* manaksite (MnNaKSi<sub>4</sub>O<sub>10</sub>): ML-r2SCAN+U and HSE06 intensity of the strongest IR band 1676 km/mol